Properties predicted by machine learning for known or invented materials:

Within ML-r2SCAN+U and HSE06, Sc2TiFeO6 (R3) is found to have a static dielectric constant of 20.9.